Machine-learning estimates, not calculations

hexagonal La2O3, C substituting for O beside a C atom occupying an O site; ML-estimated HSE06 (remark: shallow levels aren't counted); transition level below conduction band (+8/+6) 3.94 eV